Estimated by a model fitted to DFT

{"formula": "Im-3m V(110) on I4/mmm Pt2Si(100)", "xc": "ML-estimated r2SCAN+rVV10", "separation work [J m⁻²]": 4.72}